| formula | functional | shortest distance across the interface [Å] |
|---|---|---|
| rhombohedral Ba2BiSbO6 (10-14)/orthorhombic BaTiO3 (100) | ML-r2SCAN+rVV10 | 1.84 |
| tetragonal AlGaAs2 (100) [zincblende (110)]/monoclinic HfS3 (001) | ML-r2SCAN+rVV10 | 3.16 |
| orthorhombic Ir3Si4 (100)/tetragonal AgInS2 (110) | ML-r2SCAN+rVV10 | 2.15 |
| cubic YZn (111)/cubic NiAl (110), fit 2 | ML-r2SCAN+rVV10 | 2.47 |